Rough figures, taken from calculations and perturbed at random

With approximate HSE06, we obtain for Si on the Al site paired with Ti replacing an Al atom in alpha-Al2O3 [R-3c] a position of the 0/-1 level above the VBM of 7.63 eV. Calculations on substitutional Ta on the Zr site and interstitial O on neighbouring sites in monoclinic ZrO2 [P21/c] with approximate HSE06 (remark: Ta_Zr–O_i(+1) is lower with its parts further apart) yield a thermodynamic charge transition level (+2/+1) from the valence band of 0.53 eV.